* Hg$_{3}$(BO$_{3}$)$_{2}$ [R$\bar{3}$c, no. 167], mercury self-interstitial (Hg$_{\mathrm{i}}$): ML-r²SCAN with HSE06 band edges (remark: further charges may be stable) transition level above valence band (+1/0) 2.42 eV
* ordered CdTe$_{0.75}$S$_{0.25}$ [P$\bar{4}$3m, no. 215], substitutional fluorine on the tellurium site (F$_{\mathrm{Te}}$): ML-HSE06 hybrid DFT (remark: further charges may be stable) transition level above valence band (+1/0) 1.43 eV
* La$_{3}$SbO$_{3}$ [C2/m, no. 12], substitutional nitrogen on the antimony site (N$_{\mathrm{Sb}}$): ML-DD-RSH-CAM (remark: further charges may be stable) transition level above valence band (+1/0) 0.12 eV
* Sr2BiV3O11 [P-1], Sn on Bi's site: ML-DD-RSH-CAM (remark: further charges may be stable) transition level above valence band (+1/0) 3.17 eV
* HfPtO$_{4}$ [P$\bar{1}$, no. 2], missing oxygen atom (v$_{\mathrm{O}}$): ML-r²SCAN with HSE06 band edges (remark: further charges may be stable) transition level above valence band (+1/0) 0.92 eV
* Ge$_{3}$As$_{2}$Se$_{3}$ [P2$_{1}$, no. 4], lithium interstitial (Li$_{\mathrm{i}}$): ML-DD-RSH-CAM (remark: further charges may be stable) transition level above valence band (+1/0) 1.67 eV
* Ag2Ga2TeSe3 [C2], Si on Ga's site: ML-DD-RSH-CAM (remark: further charges may be stable) transition level above valence band (+1/0) 1.70 eV
* AlNbO$_{4}$ [C2/m, no. 12], oxygen self-interstitial (O$_{\mathrm{i}}$): ML-HSE06 hybrid DFT (remark: further charges may be stable) transition level above valence band (+1/0) 1.90 eV
* Gd2ScAlS6 [P-1], Gd_Sc: ML-r²SCAN with HSE06 band edges (remark: further charges may be stable) transition level above valence band (+1/0) 0.01 eV
* Sr$_{2}$NiWO$_{6}$ [P2$_{1}$/c, no. 14], substitutional indium on the strontium site (In$_{\mathrm{Sr}}$): ML-r²SCAN with HSE06 band edges (remark: further charges may be stable) transition level above valence band (+1/0) 2.99 eV
* Al$_{4}$TiO$_{8}$ [C2/m, no. 12], substitutional silicon on the aluminum site (Si$_{\mathrm{Al}}$): ML-HSE06 hybrid DFT (remark: further charges may be stable) transition level above valence band (+1/0) 3.40 eV
* Ni(IO3)2 [P3], Nb on Ni's site: ML-HSE06 hybrid DFT (remark: further charges may be stable) transition level above valence band (+1/0) 2.91 eV
* Cs$_{2}$HgPu$_{3}$O$_{12}$ [P$\bar{1}$, no. 2], substitutional fluorine on the oxygen site (F$_{\mathrm{O}}$): ML-HSE06 hybrid DFT (remark: further charges may be stable) transition level above valence band (+1/0) 1.30 eV
* CsAg$_{5}$Te$_{3}$ [P4$_{2}$/mnm, no. 136], substitutional magnesium on the silver site (Mg$_{\mathrm{Ag}}$): ML-HSE06 hybrid DFT (remark: further charges may be stable) transition level above valence band (+1/0) 0.50 eV
* Lu$_{18}$Mo$_{2}$WO$_{36}$ [Ama2, no. 40], substitutional zirconium on the lutetium site (Zr$_{\mathrm{Lu}}$): ML-DD-RSH-CAM (remark: further charges may be stable) transition level above valence band (+1/0) 3.75 eV
* Ba$_{2}$MgC$_{6}$O$_{6}$Cl$_{6}$ [R$\bar{3}$, no. 148], barium-on-magnesium antisite defect (Ba$_{\mathrm{Mg}}$): ML-r²SCAN with HSE06 band edges (remark: further charges may be stable) transition level above valence band (+1/0) 0.81 eV
* antifluorite Be$_{2}$C, copper interstitial (Cu$_{\mathrm{i}}$): ML-HSE06 hybrid DFT (remark: further charges may be stable) transition level above valence band (+1/0) 1.92 eV
* Li2MoS4 [P-42m], Au on Li's site: ML-r²SCAN+rVV10 with HSE06 band edges (remark: further charges may be stable) transition level above valence band (+1/0) 0.54 eV
* In$_{7}$CoO$_{12}$ [C2/c, no. 15], oxygen self-interstitial (O$_{\mathrm{i}}$): ML-r²SCAN with HSE06 band edges (remark: further charges may be stable) transition level above valence band (+1/0) 1.00 eV
* C$_{19}$H$_{14}$NOPS [P$\bar{1}$, no. 2], substitutional chlorine on the oxygen site (Cl$_{\mathrm{O}}$): ML-r²SCAN with HSE06 band edges (remark: further charges may be stable) transition level above valence band (+1/0) 1.26 eV
* Lu$_{2}$O$_{2}$(O$_{2}$) [Fmmm, no. 69], missing lutetium atom (v$_{\mathrm{Lu}}$): ML-DD-RSH-CAM (remark: further charges may be stable) transition level above valence band (+1/0) 1.76 eV
* AgTlO$_{2}$ [Cc, no. 9], substitutional lead on the thallium site (Pb$_{\mathrm{Tl}}$): ML-HSE06 hybrid DFT (remark: further charges may be stable) transition level above valence band (+1/0) 0.53 eV
* ordered In$_{0.5}$Al$_{0.5}$N [I$\bar{4}$2d, no. 122], aluminum self-interstitial (Al$_{\mathrm{i}}$): ML-HSE06 hybrid DFT (remark: further charges may be stable) transition level above valence band (+1/0) 2.56 eV
* AgAlS$_{2}$ [Pna2$_{1}$, no. 33], sulfur self-interstitial (S$_{\mathrm{i}}$): ML-DD-RSH-CAM (remark: further charges may be stable) transition level above valence band (+1/0) 0.89 eV